Approximate values: calculated results with some random noise added.

In the approximate HSE06 description of Nb on Hf's site next to interstitial O in monoclinic HfO2 (P21/c) (remark: Nb_Hf–O_i(+1) is lower with its parts further apart), the transition level (-1/+1) above E_v is 2.15 eV.
Within the approximate r2SCAN approximation, the unrelaxed work of separation for Be3Ir on amorphous SiO2 (remark: a learned potential made the glass) takes the value about 2.59 J m⁻².
In approximate r2SCAN, the minimum energy found with respect to the nearest pair for charge +1 and defect–defect distance 4.9 Å associated with the N_P–Si_In center in zincblende InP is about 0.02 eV.
For reference, the approximate HSE06 + spin-orbit coupling band offset CBM(CdSe) − CBM(InAs) for the indium arsenide–cadmium selenide heterointerface, strained to InAs (110) (remark: this method failed a lab check: barrier for electrons) is 0.15 eV.
For La_Hf in monoclinic HfO4Zr (Pc, an ordered alloy) (remark: the host may rearrange around La_Hf(+1)), approximate PBE0 gives the donor level (0/+1) above E_v as 1.57 eV.
With exchange and correlation described by approximate r2SCAN, the unrelaxed work of separation for crystalline Ir3Nb on amorphous Al2O3 with 2 O/nm² between them (remark: a learned potential made the glass) is 2.8 J m⁻².
